README: all listed values are machine-learned estimates of what the stated method would give and should not be cited as calculations or measurements. Some random noise has been added.

Our ML-predicted r2SCAN estimate of the relaxed interfacial work of separation for the Ag(001)/Ti-ended 211 MAX-type Ti2SC(0001) junction incorporating H at a dose of 4.4e14 cm^-2 (remark: not checked against measurements) is 2.2 J/m².
In this work, the minimum segregation energy (interface minus semiconductor interior, at the most favourable site) for the Mo_i defect at the interface of amorphous Ga0.7La0.3O1.5 on Si(001) (remark: an idealized interface; a learned potential made the glass) at the ML-predicted r2SCAN level is about -0.4 eV.
Density functional theory with ML-predicted r2SCAN puts the interface segregation energy for one Ga atom in place of a host Si atom at the boundary between Si(001) and a film of Sc5Sn3 (remark: an idealized interface) at about -1.4 eV.
The work of separation after relaxation that ML-predicted r2SCAN+rVV10 assigns to the Ti(0001)/niobium monoxide-type NbO(110) interface after the addition of F at a dose of 1.4e15 cm^-2 (remark: this method has passed no lab check, and failed one on pairs that react) is 1.08 J/m2.
Property: neutral complex binding energy; system: B substituting for Mo as a nearest neighbour of one S atom in place of a host Se atom in monolayer MoSe2; ML-predicted HSE06 value: 0.16 eV.
